Surrogate-model predictions

Crystal & Functional & Remark & Result \\
\hline
cubic Cu(111)/hexagonal Li₃P(101̄0) interface & estimated r2SCAN+rVV10 & this method failed a lab check: work of separation & separation work 0.99 J/m2 \\
tetragonal NbAs(103)/W(110) (Im3̄m) interface & estimated r2SCAN+rVV10 & - & separation work 3.63 J/m2 \\
P-3m1 SiTe2(0001) on F-43m ZnS(110) & estimated r2SCAN+rVV10 & this method failed a lab check: work of separation & separation work 0.2 J/m2 \\
orthorhombic FeAl₆(001)/cubic Rh(110) interface & estimated r2SCAN+rVV10 & - & separation work 5.63 J/m2 \\
Fm-3m Ac(111) on R-3m RbDyS2(0001) & estimated r2SCAN+rVV10 & this method failed a lab check: work of separation & separation work 0.15 J/m2 \\
cubic NiSi₂(111)/trigonal Li₂ZrF₆(101̄1) interface & estimated r2SCAN+rVV10 & this method failed a lab check: work of separation & separation work 0.26 J/m2 \\
La(111)/NbC(001) & estimated r2SCAN+rVV10 & this method has passed no lab check, and failed one on pairs that react & ideal work of separation (W_sep) 2.46 J/m2 \\
cubic Ta(100)/orthorhombic NiSb₂(101) interface & estimated r2SCAN+rVV10 & - & separation work 2.95 J/m2 \\
R32 Ni3Se2(10-11) on P4mm BaTiO3(110) & estimated r2SCAN+rVV10 & this method failed a lab check: work of separation & separation work 0.94 J/m2 \\
P2/c ScTaO4(110) on Fm-3m LiCl(100) & estimated r2SCAN+rVV10 & - & separation work 0.45 J/m2 \\
tetragonal FeNi(100)/cubic InSb(110) interface & estimated r2SCAN+rVV10 & this method failed a lab check: work of separation & separation work 1.94 J/m2 \\
P4/mmm TaRu(110) on P4/mbm Nb3Si2(100) & estimated r2SCAN+rVV10 & - & separation work 4.62 J/m2 \\